Approximate values from a learned model for materials that may not exist

* Ho$_2$Ru$_2$O$_7$ (Fd$\bar{3}$m, #227): ML-PBEsol+U (remark: without LO-TO splitting) highest optical phonon frequency at Γ 711 1/cm
* ZrNiO$_4$ (P2$_1$/c, #14), (11$\bar{1}$) face: ML-RPBE DFT-RPBE adsorption energy E$_{ads}$ of H -2.4 eV
* a-Si$_{0.39}$Ta$_{0.33}$Al$_{0.19}$Y$_{0.09}$O$_{1.013}$N$_{0.675}$: an ML model of a learned potential mass density (ρ) 5.1 g/cm^3
* Hg$_{0.0625}$Zn$_{0.9375}$Se/MgS$_{0.8125}$Te$_{0.1875}$ heterojunction (substrate: In$_{0.125}$Al$_{0.0625}$Ga$_{0.8125}$As(001)): ML-HSE06 + SOC (remark: this method failed a lab check) CBO (MgS$_{0.8125}$Te$_{0.1875}$ relative to Hg$_{0.0625}$Zn$_{0.9375}$Se) 0.7 eV
* ZrO$_2$ covered by Zr$_3$Tl: ML-DFT (r2SCAN) (remark: a learned potential made the glass) unrelaxed work of adhesion 3.2 J/m²
* Cs$_2$CaCeO$_4$ (R3, #146): ML-DFT (r2SCAN) estimated E$_g$ 2.5 eV
* Cd3Te2S (P3m1), Ni on Cd's site: an ML model of the study of a defect (r²SCAN+rVV10, against HSE06's band edges) (remark: further charges may be stable) E$_{form}$ (mid-gap Fermi level, growth conditions favoring the defect) 0.8 eV
* Zn$_2$HfGeO$_6$ (R$\bar{3}$c, #167): ML-DFT (r2SCAN) direction-averaged phonon thermal conductivity of the isotopically pure crystal at 300 K from the Boltzmann transport equation with r2SCAN 5 W m⁻¹ K⁻¹
* Mg$_3$Ag$_4$Ga$_4$ (P$\bar{1}$, #2): ML-DFT (r2SCAN) ω$_p$ 5.7 eV
* BaPt$_3$Hf$_4$O$_{12}$ (P2$_1$/c, #14): ML-r²SCAN+rVV10 bulk modulus K 201 GPa
* Cu(001) on top of LaPO$_4$(001) (monazite structure): ML-r²SCAN+rVV10 (remark: this method failed a lab check) work of separation 0.8 J/m²
* TiBe2Sb (I4/mmm), (001) surface: ML-DFT (r2SCAN) WF 4.3 eV
* a-Pb$_6$As$_{40}$Te$_{22}$S$_{32}$: ML-hybrid DFT (HSE06) (remark: a learned potential made the glass) estimated E$_g$ (without band tails) 1.8 eV
* Sr$_{10}$TaNbN$_{10}$ (P1, #1), neutral $\mathrm{V_{Sr}}$ center, Sr-rich limit: ML-DFT (r2SCAN) formation energy E$_f$ 3.6 eV
* Sb(0001) contact to ML h-BN: ML-r²SCAN+rVV10 rigid work of separation 0.2 J/m²
* Sr$_2$MgHgSn$_2$ (P3m1, #156): ML-r²SCAN+rVV10 bulk modulus K 41 GPa
* Al$_4$ZnFe$_3$Co$_3$Ag (P2$_1$, #4): ML-DFT (r2SCAN) ω$_p$ 3.2 eV
* C15 PrMg$_2$(100) on orthorhombic Zn$_2$SnO$_4$(101) [spinel (111)]: ML-r²SCAN+rVV10 with HSE06 band edges (remark: this method failed a lab check; 4f levels left out) n-SBH -0.4 eV
* interface between Yb and GaN(000$\bar{1}$): ML-r²SCAN with HSE06 band edges (remark: this method failed a lab check) n-SBH 0.6 eV
* Tl$_3$V$_4$InHg$_4$Cl$_{24}$ (P312, #149): ML-r²SCAN+U+rVV10 average electron effective mass 10 m0
* HgNbS$_2$ (P6$_3$/mmc, #194): ML-rev-vdW-DF2 estimated E$_g$ 0.0 eV
* Cu$_8$SiSn$_3$ (Imm2, #44): ML-r²SCAN, quasi-harmonic to first order direction-averaged linear expansion coefficient α$_L$(300 K) computed with the r2SCAN functional 18 ppm/°C
* SrLa$_3$Ru (Cmmm, #65): ML-DFT (r2SCAN) ω$_p$ 2.3 eV
* Si$_{0.5625}$Ge$_{0.4375}$/Si$_{0.90625}$Sn$_{0.09375}$ heterojunction (substrate: Ge(001)): ML-HSE06 + SOC (remark: this method failed a lab check) CBO (Si$_{0.90625}$Sn$_{0.09375}$ relative to Si$_{0.5625}$Ge$_{0.4375}$) -0.2 eV
* Al0.625Ga0.375N/In0.0625Ga0.9375N on GaN(0001): ML-HSE06 + SOC (remark: this method failed a lab check) VBO (Al$_{0.625}$Ga$_{0.375}$N relative to In$_{0.0625}$Ga$_{0.9375}$N) -0.4 eV
* β-Al$_{1.25}$In$_{0.25}$Ga$_{0.5}$O$_3$/β-Al$_{1.5}$Ga$_{0.5}$O$_3$ heterojunction (substrate: β-Al$_{1.25}$In$_{0.25}$Ga$_{0.5}$O$_3$(010)): an ML model of a dielectric-dependent hybrid + SOC (remark: this method failed a lab check) VBO (β-Al$_{1.25}$In$_{0.25}$Ga$_{0.5}$O$_3$ relative to β-Al$_{1.5}$Ga$_{0.5}$O$_3$) 0.0 eV
* Ba0.5Pb0.5HfO3/SrHfO3 on PrScO3(001): an ML model of a dielectric-dependent hybrid + SOC (remark: this method failed a lab check) CBO (SrHfO$_3$ relative to Ba$_{0.5}$Pb$_{0.5}$HfO$_3$) 1.4 eV
* KSc(CO$_3$)$_2$ (C2/c, #15): ML-DFT (r2SCAN) (remark: without LO-TO splitting) highest optical phonon frequency at Γ 1548 1/cm
* Mg$_3$HgS$_4$ (P$\bar{4}$3m, #215), $\mathrm{Li_{Mg}}$ center: an ML model of the study of a defect (r²SCAN, against HSE06's band edges) (remark: further charges may be stable) E$_{form}$ (mid-gap Fermi level, growth conditions favoring the defect) 0.5 eV
* NbRhPtZn (I$\bar{4}$m2, #119): ML-DFT (r2SCAN) bulk modulus K 229 GPa
* amorphous 46Al$_2$O$_3$·20.4ZrO$_2$·17.5PbO·16.1TeO$_2$: ML-r²SCAN with HSE06's shift (remark: a learned potential made the glass; this method failed a lab check) estimated optical band gap (Tauc) 4.3 eV
* In (Fm-3m), (001) surface: ML-DFT (r2SCAN) surface energy γ 0.4 J/m²